# Surrogate-model predictions for real and hypothetical materials (not first-principles results)

crystalline HfMg on amorphous Al2O3 / ML-r2SCAN (remark: a learned potential made the glass; this method failed a lab check) / gate electrode EWF 3.50 eV
Ti2Ge3Pb3O16 (R3) / ML-r2SCAN (remark: without LO-TO splitting) / highest optical phonon frequency at Γ 790 cm-1
H32Os7C9S16 (Cm), (010) slab, from the bulk band edges / ML-HSE06 / ionisation energy 5.22 eV
Ti6NbAl3 (P2_1/m), (010) slab / ML-r2SCAN / E_surf 1.98 J m-2